{"compound": "RbInO2", "space_group": "Pbca", "method": "ML-r2SCAN", "effective mass of electrons [m_e]": 0.36}